Within ML-DFT-HSE06, Al2 Mg1 O1 Se3 (P1) is found to have an electronic permittivity of 4.50.